{"compound": "bismuth oxybromide monolayer supported on 1T-TaS₂", "method": "ML-r2SCAN+rVV10", "unrelaxed interfacial cleavage energy [J m⁻²]": 0.2}
{"compound": "tin disulfide monolayer supported on Td-WTe₂", "method": "ML-r2SCAN+rVV10", "unrelaxed interfacial cleavage energy [J m⁻²]": 0.2}
{"compound": "bismuth oxyiodide monolayer supported on Nb₂CS₂", "method": "ML-r2SCAN+rVV10", "unrelaxed interfacial cleavage energy [J m⁻²]": 0.3}
{"compound": "monolayer Sb2Te3 on Re(10-10)", "method": "ML-r2SCAN+rVV10", "unrelaxed interfacial cleavage energy [J m⁻²]": 3.5}